Estimates for ideal, clean interfaces

compound & functional & remark & work of separation W$_{sep}$ [J m-2] \\
\hline
tetragonal Nb$_{5}$Te$_{4}$(100) on top of tetragonal CdZnTe$_{2}$(112) [zincblende (110)] & surrogate r²SCAN+rVV10 & this method failed a lab check: work of separation & 0.18 \\
InSe(0001) [P6$_{3}$/mmc] on top of trigonal Pr$_{2}$O$_{3}$(0001) & surrogate r²SCAN+rVV10 & - & 0.53 \\